formula; theory; remark; φ_Bn [eV]
Al(100) [Fm-3m]/AlAs(110) [F-43m] interface; ML-r2SCAN+rVV10 with HSE06 band edges; this method failed a lab check; 0.78
SiTe₂(01-11) [P-3m1]/ZnSe(100) [F-43m] interface; ML-r2SCAN+rVV10 with HSE06 band edges; this method failed a lab check; 1.62
CuAu(001) [P4/mmm]/GaAs(110) [F-43m] interface; ML-r2SCAN+rVV10 with HSE06 band edges; this method failed a lab check; 0.82
Ti₅Si₃(10-10) [P6₃/mcm]/K₂PdCl₄(201) [P4/mmm] interface; ML-r2SCAN+rVV10 with HSE06 band edges; this method failed a lab check; 0.39
P63/mmc Ti(0001) on P63/m AcCl3(10-10); ML-r2SCAN+rVV10 with HSE06 band edges; this method failed a lab check; 1.40
P-3m1 Ni2In3(0001) on R-3m CuAlO2(01-12); ML-r2SCAN+rVV10 with HSE06 band edges; this method failed a lab check; 1.37
Ag(110) [Fm-3m]/CaNb₂O₄(100) [Pbcm] interface; ML-r2SCAN+rVV10 with HSE06 band edges; this method failed a lab check; 1.72
Bi(01-12) [R-3m]/SrAgP(0001) [P6₃/mmc] interface; ML-r2SCAN+rVV10 with HSE06 band edges; this method failed a lab check; 1.07
LaSn₃(111) [Pm-3m]/La₃TaO₇(001) [Cmcm] interface; ML-r2SCAN+rVV10 with HSE06 band edges; this method failed a lab check; 1.31
NdCd(100) [Pm-3m]/LaCuOSe(102) [P4/nmm] interface; ML-r2SCAN+rVV10 with HSE06 band edges; "this method failed a lab check; 4f levels left out"; 0.81
Co₂FeSi(110) [Fm-3m]/CdS(100) [F-43m] interface; ML-r2SCAN+rVV10 with HSE06 band edges; this method failed a lab check; 0.62
Zr₂InN(0001) [P6₃/mmc]/RuGa₂(001) [Fddd] interface; ML-r2SCAN+rVV10 with HSE06 band edges; this method failed a lab check; 0.77
P6/mmm NdGa2(10-11) on P41212 TeO2(101); ML-r2SCAN+rVV10 with HSE06 band edges; "this method failed a lab check; 4f levels left out"; 1.25
Pd₂Si(10-10) [P-62m]/TlInSe₂(110) [I4/mcm] interface; ML-r2SCAN+rVV10 with HSE06 band edges; this method failed a lab check; 0.16
TaIr₃(100) [Pm-3m]/BeO(10-10) [P6₃mc] interface; ML-r2SCAN+rVV10 with HSE06 band edges; this method failed a lab check; 5.03
TiRu(100) [Pm-3m]/Ca₄As₂O(001) [I4/mmm] interface; ML-r2SCAN+rVV10 with HSE06 band edges; this method failed a lab check; 0.30
Pm-3m YMg(100) on P-43m Cu3TaS4(110); ML-r2SCAN+rVV10 with HSE06 band edges; this method failed a lab check; 0.83
Ga(001) [Cmce]/PbF₂(111) [Fm-3m] interface; ML-r2SCAN+rVV10 with HSE06 band edges; this method failed a lab check; 1.69
Fm-3m ScS(100) on C2/m BiSe2(100); ML-r2SCAN+rVV10 with HSE06 band edges; this method failed a lab check; 0.29
ScSe(100) [Fm-3m]/CrN(100) [Fm-3m] interface; ML-r2SCAN+rVV10 with HSE06 band edges; this method failed a lab check; 0.39
Pm-3m HfRu(110) on I-42d AgAlS2(101); ML-r2SCAN+rVV10 with HSE06 band edges; this method failed a lab check; 1.08
Co₂AlSi₂(0001) [P-3m1]/Ga₄GeO₈(20-1) [C2/m] interface; ML-r2SCAN+rVV10 with HSE06 band edges; this method failed a lab check; 0.01
NbB(010) [Cmcm]/Ba₅Ta₄O₁₅(0001) [P-3m1] interface; ML-r2SCAN+rVV10 with HSE06 band edges; this method failed a lab check; 0.28
WC(10-10) [P-6m2]/DyCl₃(001) [Cmcm] interface; ML-r2SCAN+rVV10 with HSE06 band edges; "this method failed a lab check; 4f levels left out"; 1.82